Estimates, from a fitted model

Table. ML-estimated index n.
Ca$_{0.5}$Cd$_{0.5}$Se, 2.6
Zn$_{4}$CdGa$_{4}$S$_{11}$, 2.4
BaW$_{2}$Se$_{2}$O$_{11}$, 2.0
Rb0.96Cs0.04NiF3, 1.5
B$_{0.1}$Ga$_{0.9}$As (F-43m, #216), 3.4
Sr2SeS5, 2.4
Yb$_{2}$ScF$_{9}$, 1.5
Mg0.73Cu0.27Ti2O5, 2.2
NaFeH$_{2}$CO$_{5}$, 1.7
Cs$_{4}$CaI$_{6}$, 1.8
Gd$_{3}$GaMoO$_{9}$, 2.2
WSeCl$_{4}$ (P-1, #2), 2.3
NaHgBr$_{3}$(H$_{2}$O)$_{2}$, 1.8
SrH$_{4}$Br$_{2}$O$_{2}$, 1.7
Rb10Ge2O9, 1.7
CsGaS$_{2}$O$_{6}$, 1.6
Tl$_{2}$SnBr$_{6}$, 2.1
SnPBr, 2.9
BeZnW$_{3}$S$_{8}$, 3.0
SrCa$_{3}$Mg$_{2}$W$_{2}$O$_{12}$, 2.0
RbWClO3, 1.8
Nd$_{1.75}$La$_{0.25}$O$_{3}$, 2.1
LiSi$_{3}$NO$_{8}$, 1.5
BaTe2BrO3F3, 1.8
O$_{13}$Se$_{2}$F$_{2}$, 1.6
LiAgSO4, 1.6
CuBrF (P4/nmm, #129), 2.1
Na$_{6}$S$_{2}$IO$_{8}$F, 1.5
C$_{5}$O$_{6}$, 1.5
CaAg$_{9}$SnAs$_{5}$S$_{20}$, 2.6
HoSb3I6Cl24, 2.0
Nd$_{3}$AgTeSe$_{7}$, 3.2